Estimates, from a fitted model

compound | ML-estimated static dielectric constant
Ca4Br6O | 8.5
MgZrS3 | 20.1
Eu2O0.98Ge0.02Br2 | 9.9
SrPdO3 | 17.2
BaPt(PSe4)2 | 11.6
Ba3SrNb2S9 (space group P-3m1) | 32.6
K0.5Au0.5CSN | 7.6
SrH3PO5 | 7.3
Sr3ZnNb2Cl9 (space group P-3m1) | 9.5
KPdF3 | 8.0
YbTiTaSe6 | 35.3
InMg2O4 | 9.2
Mn5S3O16 | 8.6
K2NbH6C2NO13 | 6.3
Tm4Mn2GeO10 | 14.2
Sr3CdNb2O9 | 43.8
Y0.5Al0.5N | 16.2
NdB3In4O10 (space group Cm) | 12.4
B1.4Ga0.6O3 | 7.5
Gd2AlCoO6 | 17.4
NaMnH2PSO6 | 7.4
NaNbZnO4 | 13.0
Pb0.97Fe0.03O | 23.6
TmNiLu5O10 | 16.7